# ML estimates for real and hypothetical materials (not calculations)

Nb3In3Te4S8 [Pc], v(Nb)⁰, Nb-rich conditions by ML-DFT (r2SCAN) -> formation enthalpy 4.7 eV
CaMgBr4 [P-1] by ML-r2SCAN+rVV10 -> estimated E_g 4.9 eV